Surrogate-model predictions

{"formula": "hexagonal close-packed Lu(10-11) grown on face-centered cubic Pt(100)", "xc": "ML-predicted r²SCAN+rVV10", "work of separation [J/m^2]": 6.03}
{"formula": "hexagonal HfB2(10-11) grown on TaN(10-11) [P-62m]", "xc": "ML-predicted r²SCAN+rVV10", "work of separation [J/m^2]": 3.54}